Surrogate-model predictions

estimated r²SCAN+rVV10 run on Sr2Nb5O9(001) on a ScAl3(100) substrate finished: interfacial work of separation = 1.9 J m-2
estimated r²SCAN+rVV10 run on Ba2ZnN2(101) on a GdTaO4(010) substrate finished: interfacial work of separation = 0.5 J m-2
estimated r²SCAN+rVV10 run on Ta2N(11-2-1) on a PbSe(110) substrate (remark: this method failed a lab check: work of separation) finished: interfacial work of separation = 1.9 J m-2
estimated r²SCAN+rVV10 run on Li(110)/ReB2(11−20) interface (remark: this method has passed no lab check, and failed one on pairs that react) finished: interfacial work of separation = 3 J m-2
estimated r²SCAN+rVV10 run on Pd(100) on a ZnSe(111)A substrate (remark: this method failed a lab check: work of separation) finished: interfacial work of separation = 1.5 J m-2
estimated r²SCAN+rVV10 run on R-3m Pt2Te3(0001) on F-43m CuI(110) (remark: this method failed a lab check: work of separation) finished: interfacial work of separation = 0.2 J m-2
estimated r²SCAN+rVV10 run on In(110) on a Ti(0001) substrate finished: interfacial work of separation = 2.7 J m-2
estimated r²SCAN+rVV10 run on P42/mnm Ti2N(110) on Fm-3m VN(100) finished: interfacial work of separation = 4 J m-2
estimated r²SCAN+rVV10 run on Sr3BiN(110) on an OsAs2(010) substrate finished: interfacial work of separation = 1 J m-2
estimated r²SCAN+rVV10 run on FeCo(110) on a PtGe(101) substrate finished: interfacial work of separation = 3.4 J m-2
estimated r²SCAN+rVV10 run on Ir(110) on a Cu2GeSe3(010) substrate (remark: this method failed a lab check: work of separation) finished: interfacial work of separation = 3.2 J m-2
estimated r²SCAN+rVV10 run on BaMg2P2(0001) on a ZnTe(111)B substrate finished: interfacial work of separation = 0.9 J m-2
estimated r²SCAN+rVV10 run on P-6m2 MoP(10-11) on Fm-3m VN(100) finished: interfacial work of separation = 2.3 J m-2
estimated r²SCAN+rVV10 run on Sn(110) on a Co2AlSi2(01-11) substrate finished: interfacial work of separation = 1.9 J m-2
estimated r²SCAN+rVV10 run on VRh3(100) on a Si3Ge(110) [diamond structure (100)] substrate (remark: this method failed a lab check: work of separation) finished: interfacial work of separation = 4.6 J m-2
estimated r²SCAN+rVV10 run on AgMg(110) on ScPO4(100) (zircon structure) (remark: this method failed a lab check: a work of adhesion's change between two substrates) finished: interfacial work of separation = 0.8 J m-2
estimated r²SCAN+rVV10 run on Pnma ThSe2(101) on R-3m Th3N4(0001) finished: interfacial work of separation = 0.8 J m-2
estimated r²SCAN+rVV10 run on Ru(0001) on a LiCl(100) substrate (remark: this method failed a lab check: work of separation) finished: interfacial work of separation = 0.5 J m-2
estimated r²SCAN+rVV10 run on Fe(110) on a SrS2(100) substrate (remark: this method failed a lab check: work of separation) finished: interfacial work of separation = 2.1 J m-2
estimated r²SCAN+rVV10 run on NbRh3(100) on a TiW(111) [bcc (111)] substrate finished: interfacial work of separation = 5.3 J m-2
estimated r²SCAN+rVV10 run on Pd2Si(10-10) on a Nb(110) substrate finished: interfacial work of separation = 4 J m-2
estimated r²SCAN+rVV10 run on PrH2(110) on a cubic La2O3(110) substrate (remark: this method failed a lab check: work of separation) finished: interfacial work of separation = 1.6 J m-2
estimated r²SCAN+rVV10 run on cubic SrZrO3(100) on an AuI(001) substrate finished: interfacial work of separation = 0.4 J m-2
estimated r²SCAN+rVV10 run on 4H SiC(10-10) on R-3m Ba3Nb2O8(0001) finished: interfacial work of separation = 1.1 J m-2